{"formula": "orthorhombic K1 Li2 Na1 O2", "sg": "#21", "xc": "ML-HSE06", "enthalpy of formation [eV atom⁻¹]": -1.45}
{"formula": "rhombohedral Mg1 O3 Sb1", "sg": "#146", "xc": "ML-r2SCAN", "G-modulus [GPa]": 65}
{"formula": "orthorhombic Li1 N4 Ni1 Ru1", "sg": "#74", "xc": "ML-r2SCAN+U", "K_0 [GPa]": 154}
{"formula": "rhombohedral Co1 Fe1 Ni6 Pd2 Pt6", "sg": "#148", "xc": "ML-r2SCAN", "plasma frequency [eV]": 4.74}
{"formula": "Nb2Se/SiGe(110) interface", "xc": "ML-r2SCAN", "interface energy per unit area [J/m²]": 0.58}
{"formula": "orthorhombic La2 Lu4 O15 Sn1 Zr2", "sg": "#62", "xc": "ML-r2SCAN+rVV10", "K_0 [GPa]": 171}
{"formula": "AlAs0.5625Sb0.4375/In0.3125Ga0.6875As on Al0.9375Ga0.0625As(001)", "xc": "ML-HSE06 + spin-orbit coupling", "remark": "this method failed a lab check", "valence-band edge of AlAs0.5625Sb0.4375 above that of In0.3125Ga0.6875As [eV]": 0.03}
{"formula": "Ag(Br) alloy at 600 K", "xc": "ML-r2SCAN", "grain-boundary segregation free energy ΔG_seg [eV]": -0.53}